# Learned estimates of DFT results for real and hypothetical materials (not simulated directly)

HfCo3Ga2 (Cmmm, #65); ML-DFT-r2SCAN; G-modulus: 90 GPa